# ML estimates for possibly hypothetical materials

## NaSrP (Pnma)
ML-DD-RSH-CAM with spin-orbit coupling results
predicted band gap: 2.31 eV

## Sr18NiTi6Si2O36 (Fmmm)
ML-HSE results
predicted band gap: 2.28 eV

## NbTeCl (P21/m)
ML-HSE results
predicted band gap: 0.08 eV

## Ag₃Lu₂(AsO₄)₃ (R3̄c)
ML-HSE results
predicted band gap: 3.44 eV

## Ga₂Se₂S (I4₁md)
ML-HSE results
predicted band gap: 3.01 eV

## Rb₂AgPbCl₆ (I4/mmm)
ML-HSE results
predicted band gap: 0.21 eV

## K₂Mg₃Hf₃O₁₀ (P1̄)
ML-HSE results
predicted band gap: 5.87 eV

## KW(SO₄)₂ (R3̄)
ML-HSE results
predicted band gap: 3.54 eV

## Sr₂MnYO₅ (Ima2)
ML-GW (G0W0@r²SCAN) results
predicted band gap: 2.54 eV

## LiRhHfO₄ (Imma)
ML-HSE results
predicted band gap: 3.25 eV

## LiNi2IO6 (P21/c)
ML-DD-r²SCANH with spin-orbit coupling results
predicted band gap: 4.42 eV

## La2TiO5 (Pnma)
ML-HSE results
predicted band gap: 5.14 eV